Estimates for ideal, clean interfaces

Calculations on a film of I4/m Ta$_4$N$_5$(100) on I4/mmm TaNi$_2$(001) with estimated r2SCAN+rVV10 yield a W$_{sep}$ of 3.38 J/m².
With estimated r2SCAN+rVV10, we obtain for Fm-3m LaSb(100) on F-43m InSb(100) (remark: this method failed a lab check: work of separation) a W$_{sep}$ of 0.96 J/m².
Calculations on a film of Pnma CaSnO$_3$(100) on F$\bar{4}$3m LiZnP(110) with estimated r2SCAN+rVV10 yield a W$_{sep}$ of 1.52 J/m².
With estimated r2SCAN+rVV10, we obtain for a film of P4/mmm PdHg(110) on Im$\bar{3}$m Mo(100) a W$_{sep}$ of 3.15 J/m².
With estimated r2SCAN+rVV10, we obtain for a film of P$\bar{3}$m1 Ge$_2$As$_2$Te$_5$(0001) on Fm$\bar{3}$m K$_2$Pt(111) a W$_{sep}$ of 0.35 J/m².
Calculations on P42/mnm CoGa3(001) on Pnnm CuSe2(101) with estimated r2SCAN+rVV10 yield a W$_{sep}$ of 2.14 J/m².
Calculations on a film of R$\bar{3}$m Pt$_3$Te$_4$(0001) on Fddd TiGe$_2$(010) with estimated r2SCAN+rVV10 yield a W$_{sep}$ of 0.81 J/m².
With estimated r2SCAN+rVV10, we obtain for a film of Cmcm BaPd(010) on C2/m TiO(20$\bar{1}$) a W$_{sep}$ of 0.86 J/m².